junction between Ba0.5Sr0.5TiO3 and PbZr0.5Ti0.5O3, (001) orientation, at the in-plane lattice constant of SrZr0.5Hf0.5O3 by an ML model of a dielectric-dependent hybrid + spin-orbit coupling (remark: this method failed a lab check) -> electron barrier from the first layer into the second 0.6 eV